Surrogate-model predictions for real and hypothetical materials (not calculations):

ML-r²SCAN+D4 run on Sb2O2Te(103) slab [I4/mmm, #139] finished: surface energy = 0.33 J/m2
ML-r2SCAN meta-GGA run on CaZn2N2 [P-3m1], (0001) surface finished: surface energy = 0.98 J/m2
ML-r2SCAN meta-GGA run on RhPt9In2(104) slab [P4/mmm, #123] finished: surface energy = 1.55 J/m2
ML-r2SCAN meta-GGA run on PbSc3Te6(001) slab [C2/m, #12] finished: surface energy = 0.16 J/m2